All results below come from a machine-learned surrogate that estimates what the named method would give; none is a calculation or measurement. Some random noise has been added.

Going by ML-estimated HSE06, the pair stabilization energy (energy saved by combining two neutral defects into a neutral complex) for a single Pd adatom next to substitutional C on the Se site in ML tungsten diselenide should be 2.52 eV.
With the ML-estimated HSE06 functional, the complex binding energy (neutral defects, isolated defects minus complex) for the (Cu_Zr–Coᵢ) defect complex in ordered Hf₀.₅Zr₀.₅O₂ (Pc, monoclinic, compositionally ordered alloy) works out to 5.88 eV.
In the case of N on Si's site next to interstitial Ag in diamond cubic Si (Fd-3m), the pairing energy (> 0 is attractive) for neutral defects from ML-estimated HSE06 is 1.7 eV.
For a single P atom replacing S paired with a single Ta adatom at nearest-neighbour distance in ML molybdenum disulfide, the binding energy (neutral pair relative to its separate neutral parts, positive if bound) expected from ML-estimated HSE06 is about 0.6 eV.
